# Machine-learning estimates for real and hypothetical materials

junction between InxAl1−xAs (x = 0.6875) and In0.6875Al0.3125As0.1875P0.8125 (substrate: InP(001))
functional: ML-HSE06 + SOC
remark: this method failed a lab check
hole barrier from the first layer into the second: 0.33 eV

junction between CdxMg1−xS (x = 0.5625) and In0.1875Al0.8125As0.6875Sb0.3125 (substrate: GaAs(001))
functional: ML-HSE06 + SOC
remark: this method failed a lab check
hole barrier from the first layer into the second: -2.09 eV

Al0.375Ga0.625As0.75P0.25/MgS on GaAs(001)
functional: ML-HSE06 + SOC
remark: this method failed a lab check
hole barrier from the first layer into the second: 2.39 eV

InAs0.5625P0.4375/Al0.625Ga0.375As0.5Sb0.5 on InAs0.9375P0.0625(001)
functional: ML-HSE06 + SOC
remark: this method failed a lab check
hole barrier from the first layer into the second: -0.30 eV

junction between GaN and In0.25Al0.375Ga0.375N (substrate: AlN(0001))
functional: ML-HSE06 + SOC
remark: this method failed a lab check
hole barrier from the first layer into the second: -0.07 eV

junction between InxAl1−xP (x = 0.3125) and MgS (substrate: In0.3125Al0.6875P(001))
functional: ML-HSE06 + SOC
remark: this method failed a lab check
hole barrier from the first layer into the second: 1.86 eV

junction between In0.5Al0.4375Ga0.0625P and InAs0.25P0.5625Sb0.1875 (substrate: GaSb(001))
functional: ML-HSE06 + SOC
remark: this method failed a lab check
hole barrier from the first layer into the second: -0.28 eV

junction between In0.375Ga0.625As0.3125P0.6875 and In0.125Al0.875As0.4375P0.5625 (substrate: GaAs(001))
functional: ML-HSE06 + SOC
remark: this method failed a lab check
hole barrier from the first layer into the second: 0.42 eV